Task: estimate the ML-r²SCAN result for Ba3La3Al4InCu in Pmm2.
Answer: modulus of the electron spin polarization P(E_F) 3.7 %